Predictions of a model fitted to DFT for real and hypothetical materials (not first-principles results).

[ML-r²SCAN+rVV10 and r²SCAN] rhombohedral Ba3SnPdS6 in R-3c: electron polaron binding = 91 meV
[ML-DD-RSH-CAM] hexagonal CuGaO2 in P63/mmc, H in an interstitial position (remark: further charges may be stable): transition level below conduction band (0/-1) = 0.68 eV
[ML-r2SCAN meta-GGA] Ni11Au6Si in P4/mmm: reflectance (650 nm) = 67.0 %
[ML-r²SCAN shifted to the HSE06 gap] triclinic LiSn3Te3AtRh3 in P-1: predicted onset above band gap = 0.275 eV
[ML-r²SCAN with HSE06 band edges] orthorhombic CdSbS2Cl in Pnma, Te-for-Sb substitution, in the growth that favours it most (remark: further charges may be stable): formation energy with Fermi level at valence band top (charge -1) = 2.41 eV
[ML-r2SCAN meta-GGA] tetragonal Ca2Si3Ga4Ir in P-4m2: elastic constant (C33) = 145 GPa
[ML-r²SCAN shifted to the HSE06 gap] tetragonal TmBi2O4I in P4/mmm: refractive index at long wavelengths = 2.41
[ML-r2SCAN meta-GGA] monoclinic YErFeCoSi4 in P21/m (remark: 4f moments left out): magnetisation = 0.004 T
[ML-r²SCAN+U] monoclinic Pb2Mn3(HSeO4)2(SeO4)2 in P21/c: largest spin moment within a sphere = 4.27 μB
[ML-r2SCAN meta-GGA] monoclinic Ba3Be3Al2Ga2S12 in P2/c: highest longitudinal phonon frequency at gamma = 616 cm-1
[ML-r2SCAN meta-GGA] monoclinic BaNiZn11 in C2/m: mean interband ε2 from 800 to 2500 nm = 52.8
[ML-r²SCAN+rVV10] orthorhombic Cu2SnSe2S in Cmc21: vibrational free energy (200 K) = -0.2 meV/atom
[ML-r²SCAN+rVV10] triclinic GeSn2F6 in P-1: predicted least direct gap = 3.84 eV
[ML-r²SCAN shifted to the HSE06 gap] tetragonal AcAsS3 in I-4: direct absorption at 589 nm = 0.0 per μm
[ML-r²SCAN+U+rVV10 shifted to the HSE06 gap] In3NpBr6 in P21/c: direct absorption at 589 nm = 0.0 per μm
[ML-r²SCAN and r²SCAN+rVV10] rhombohedral Ga2TeS2 in R3m: highest polar longitudinal frequency = 387 cm-1